Task: estimate the ML-HSE06 hybrid DFT result for interstitial H in AgGa3As2Se2 in P-4m2 (remark: further charges may be stable).
Answer: transition level above valence band (+1/0) 0.94 eV

Q: What does ML-r2SCAN meta-GGA give for Y3MgZn4 in R-3m?
A: The shear modulus is 36.8 GPa.